Learned estimates of DFT results:

We ran ML-r2SCAN with HSE06 band edges on ZrMo2 in contact with Si (111), with C segregation (remark: this method failed a lab check) and found that its barrier height ΦBn is 0.38 eV.
When the HfO2–crystalline TiCaC2 interface, with 7 O/nm² at the interface is calculated with ML-DFT (r2SCAN) (remark: a learned potential made the glass), the unrelaxed work of separation is 3.07 J/m2.
We ran ML-DFT (r2SCAN) on AgVNO5 [C2/m, No. 12] and found that its E_form is -1.14 eV/atom.
When CsPt(SO4)2 [P-1] is calculated with ML-DFT (r2SCAN), the shear modulus of elasticity is 15.0 GPa.
When Al at the Sb position (Al_Sb) in NbSbO5 [P1, No. 1] is calculated with ML-hybrid DFT (HSE06) (remark: further charges may be stable), the (+/0) charge transition level above the VBM is 1.10 eV.
When AuReN2 [R-3m, No. 166] is calculated with ML-DFT (r2SCAN), the electron-phonon resistivity at 300 K is 17.7 μΩ·cm.
When the (010) surface of SnSbF5 [Pbcm] is calculated with ML-r2SCAN+rVV10, the VBM depth below vacuum is 6.66 eV.
We ran ML-DFT (r2SCAN) on CuB2AsSe2 [I-4m2] (at 300 K) and found that its κ_lat without phonon-isotope scattering is 20.9 W/mK.
We ran ML-r2SCAN+rVV10 with HSE06 band edges on tetragonal CuAlS2 (101) covered by tetragonal CuAl2 (110) (remark: this method failed a lab check) and found that its barrier height ΦBn is 1.62 eV.
When RaUSi2O8 [Cmcm, No. 63] (evaluated at temperature T = 300 K) is calculated with ML-r2SCAN+U, the κ_lat without phonon-isotope scattering is 2.10 W/mK.
We ran ML-hybrid DFT (HSE06) on Ba5La3Ga4O16 [P1, No. 1] and found that its estimated band gap Eg is 0.92 eV.
We ran an ML model of a dielectric-dependent hybrid with spin–orbit coupling on SrGe0.5Sn0.5O3/Ag0.5K0.5NbO3, (001) orientation, at the in-plane lattice constant of SrTiO3 (remark: this method failed a lab check) and found that its CBO (K0.5Ag0.5NbO3 − SrSn0.5Ge0.5O3) is -0.24 eV.
We ran ML-PBEsol with spin–orbit coupling on YRhSb [C2/m, No. 12] and found that its electron-phonon resistivity at 300 K is 53 μΩ·cm.
We ran ML-DFT (r2SCAN) on the (111) surface plane of Ni2AgGa [Fm-3m, No. 225] and found that its γ_surf is 1.46 J/m2.
We ran ML-r2SCAN+rVV10 on NaGaGeAs2 [R3m] and found that its shear modulus of elasticity is 28.1 GPa.
When PdPtZn2 [P4/mmm, No. 123] is calculated with ML-PBEsol with spin–orbit coupling, the electron-phonon resistivity at 300 K is 4.63 μΩ·cm.
When Mg7PtMo16O32 [Fmm2, No. 42] is calculated with ML-r2SCAN+U, the effective hole mass is 7.8 m₀.
We ran ML-r2SCAN+rVV10 on melt-quenched amorphous Si-Mg-O-N (cation ratio Si:Mg = 51:49, N/(N+O) = 0.27) (remark: a learned potential made the glass) and found that its modulus of elasticity is 129 GPa.
We ran ML-r2SCAN with HSE06 band edges on Mo3Ga on AlN(0001) (remark: this method failed a lab check) and found that its barrier height ΦBn is 2.37 eV.
When KNiPdF6 [C2, No. 5] is calculated with ML-r2SCAN+U, the E_form is -2.12 eV/atom.
We ran ML-DFT (r2SCAN) on Na4Ga4S2O9F10 [Pbcn, No. 60] and found that its effective hole mass is 16.3 m₀.
We ran ML-DFT (r2SCAN) on the (103) surface plane of BaNi2As2 [I4/mmm, No. 139] and found that its r²SCAN adsorption energy of H is 0.20 eV.
We ran ML-DFT (r2SCAN) on Sr5Ta2O10 [Cmc2_1, No. 36] and found that its E_form is -3.24 eV/atom.
We ran ML-r2SCAN+rVV10 with HSE06 band edges on rhombohedral SrNiF6 (10-10) on a rhombohedral NaYS2 (0001) substrate and found that its VBO (SrNiF6 − NaYS2) is -3.03 eV.